Machine-learning estimates, not calculations

ML-estimated r²SCAN+rVV10 gives Pm-3m SrMg(111) on P-62m TaN(10-10) a W_sep of 3.29 J m-2.
ML-estimated r²SCAN+rVV10 predicts that P-31m Ta2N (11-2-1) on a Pm-3m VTc (110) substrate has a W_sep of 4.69 J m-2.
ML-estimated r²SCAN+rVV10 predicts that Pm-3m HfRu(100) on P4mm BaTiO3(110) (remark: this method failed a lab check: work of separation) has a W_sep of 2.53 J m-2.
ML-estimated r²SCAN+rVV10 gives Ag(111) on CaO(001) (rock salt structure) (remark: this method failed a lab check: a work of adhesion's change between two substrates) a W_sep of 0.73 J m-2.
ML-estimated r²SCAN+rVV10 predicts that Pm-3m HoHg (111) on a P-6m2 WC (10-10) substrate has a W_sep of 3.21 J m-2.
ML-estimated r²SCAN+rVV10 gives P63/mmc Cr2AlC (0001) on an I4/mcm CuAl2 (101) substrate a W_sep of 4.12 J m-2.
ML-estimated r²SCAN+rVV10 gives C2/m AlNbO4(110) on P3121 Te(10-10) a W_sep of 0.35 J m-2.
ML-estimated r²SCAN+rVV10 predicts that F-43m LuNiSb (110) on a Fd-3m La2Zr2O7 (110) substrate has a W_sep of 0.96 J m-2.
ML-estimated r²SCAN+rVV10 gives Fm-3m NbC(100) on Pmc21 AlInN2(110) [wurtzite (10-10)] (remark: this method failed a lab check: work of separation) a W_sep of 1.59 J m-2.
ML-estimated r²SCAN+rVV10 predicts that Pm-3m Ti3AlN (111) on a Fm-3m SrS (100) substrate (remark: this method failed a lab check: work of separation) has a W_sep of 0.96 J m-2.
ML-estimated r²SCAN+rVV10 gives P4/mmm PdHg(101) on Pm-3n Mo3Ga(110) a W_sep of 3.11 J m-2.
ML-estimated r²SCAN+rVV10 predicts that I41/amd Sn (101) on a Fm-3m PrH2 (111) substrate has a W_sep of 1.28 J m-2.
ML-estimated r²SCAN+rVV10 gives P-3m1 Ag2F (01-11) on a P63/mmc Ti3AlC2 (0001) substrate a W_sep of 4.03 J m-2.
ML-estimated r²SCAN+rVV10 predicts that P63/mmc NiAs (10-10) on a P3221 SiO2 (10-10) substrate (remark: this method failed a lab check: work of separation) has a W_sep of 1.51 J m-2.
ML-estimated r²SCAN+rVV10 gives Fm-3m Cu (100) on a Fm-3m CaO (100) substrate (remark: this method failed a lab check: work of separation) a W_sep of 0.82 J m-2.
ML-estimated r²SCAN+rVV10 gives P6/mmm NbAu2 (10-10) on an I4/mcm Mo2B (001) substrate a W_sep of 5.17 J m-2.